Machine-learning estimates, not calculations

formula & system & theory & remark & ε(0/-1) − E_V [eV] \\
\hline
4H-SiC & P on Si's site next to Pt on Si's site & ML-predicted HSE06 & shallow levels aren't counted & 2.13 \\